Values estimated by a neural network for real and hypothetical materials.

At the ML-r2SCAN level, CoCr<sub>2</sub>Ir in I4/mmm shows an E<sub>form</sub> of -0.02 eV atom⁻¹.
At the ML-r2SCAN+rVV10 level, BaBiPd<sub>2</sub> in R-3m shows an E<sub>form</sub> of -0.64 eV atom⁻¹.
According to ML-r2SCAN, AlPt<sub>8</sub>Ta<sub>3</sub> in P3m1 has an E<sub>form</sub> of -0.67 eV atom⁻¹.
At the ML-r2SCAN level, Co2PuC6 in P42/mnm shows an E<sub>form</sub> of 0.10 eV atom⁻¹.
According to ML-HSE06+D3, La5Co2Te in C2/m has an E<sub>form</sub> of -0.44 eV atom⁻¹.
According to ML-r2SCAN, Al<sub>3</sub>Hf<sub>3</sub>MoPd<sub>2</sub>Pt in P-1 has an E<sub>form</sub> of -0.75 eV atom⁻¹.
At the ML-r2SCAN level, ordered Ta<sub>1.2</sub>Nb<sub>0.8</sub>O<sub>5</sub> in P4<sub>3</sub>32 shows an E<sub>form</sub> of -2.99 eV atom⁻¹.
At the ML-optB86b-vdW level, Ni2SeS in Cmm2 shows an E<sub>form</sub> of -0.32 eV atom⁻¹.
At the ML-r2SCAN level, Mn<sub>2</sub>N<sub>9</sub>Ti<sub>7</sub> in Fm-3m shows an E<sub>form</sub> of -1.63 eV atom⁻¹.
According to ML-HSE06, barium borate in R-3c has an E<sub>form</sub> of -2.78 eV atom⁻¹.
At the ML-r2SCAN level, La4ScAg in P21/m shows an E<sub>form</sub> of -0.03 eV atom⁻¹.
According to ML-r2SCAN+rVV10, SbTc<sub>2</sub>V in Fm-3m has an E<sub>form</sub> of -0.18 eV atom⁻¹.
At the ML-HSE06 level, zinc diphosphide in P2<sub>1</sub>/c shows an E<sub>form</sub> of -0.31 eV atom⁻¹.
According to ML-r2SCAN, Hf<sub>3</sub>Ir<sub>4</sub>Y<sub>2</sub>Zr<sub>3</sub> in P-3m1 has an E<sub>form</sub> of -0.76 eV atom⁻¹.
At the ML-r2SCAN level, GaNiSc in P6<sub>3</sub>mc shows an E<sub>form</sub> of -0.66 eV atom⁻¹.
At the ML-r2SCAN level, calcium zinc oxysulfide in Cmcm shows an E<sub>form</sub> of -2.03 eV atom⁻¹.